Learned estimates of DFT results for possibly hypothetical materials (not simulated directly).

1. Li4HfAg4Se3S3 (P-1): ML-r²SCAN electron band mass 0.45 m_0
2. Ba2Y6Zr4O19 (P63/m), at 300 K: ML-r²SCAN kL (no isotope scattering) 2.74 W m-1 K-1
3. Fe₃Pt₂Pd (P4/mmm): ML-r²SCAN estimated band gap 0.00 eV
4. Cmc2₁ tungsten diphosphide (021)/P2₁2₁2₁ germanium difluoride (101) stack: ML-r2SCAN+rVV10 (remark: this method failed a lab check) work of separation 0.53 J/m^2
5. Ag₂FeGeS₄ (I4̄2m), (001)-oriented surface, from the bulk band edges: ML-HSE06 E_vac − E_VBM 5.52 eV
6. V₃TcB₄ (Pm): ML-HSE06 estimated band gap 0.00 eV
7. BaSr₂Mg₆O₉ (Pmmn): ML-r2SCAN+rVV10 bulk modulus K 120 GPa
8. CaPb₂V₂O₈ (R3̄): ML-r²SCAN effective mass (holes) 2.22 m_0
9. P3̄1m ditantalum nitride (0001)/Fm3̄m hafnium oxide (111) interface: ML-r2SCAN+rVV10 with HSE06 band edges (remark: this method failed a lab check) n-type Schottky barrier 1.48 eV
10. Bi (R3̄m), dilute-limit Ga incorporation: ML-r2SCAN+rVV10 solution energy E_sol (elemental solute reference) 0.59 eV
11. Hf₇Ta(P₂O₇)₈ (P1): ML-r²SCAN static dielectric constant ε0 7.8
12. YCu4Ge2 (Cmmm), Y migration by the interstitial mechanism, path: the easiest: ML-r2SCAN on a learned potential's paths migration barrier 1.17 eV
13. P3̄m1 tin diselenide (0001)/P4₂/mnm tin dioxide (100) stack, fit 4: ML-r2SCAN+rVV10 (remark: this method failed a lab check) work of separation 0.27 J/m^2
14. Ga16Sb12AsP3 (P-4): ML-HSE06+D3 estimated band gap 0.82 eV
15. Ta3N4 (I-43d): ML-r²SCAN resistivity ρ at 300 K 185 μΩ cm
16. amorphous Ge14Se41S45: ML-r2SCAN+D3 (remark: a learned potential made the glass) formation energy -0.04 eV per atom